Learned estimates of DFT results for materials that may not exist (not simulated directly):

Crystal & Theory & Remark & Electron barrier [eV] \\
\hline
Fm-3m Ir(111) on I-42d CuGaSe2(101) & ML-r2SCAN+rVV10 with HSE06 band edges & this method failed a lab check & 0.63 \\
Zr$_{2}$InN(0001)/KZnF$_{3}$(110) interface & ML-r2SCAN+rVV10 with HSE06 band edges & this method failed a lab check & 1.55 \\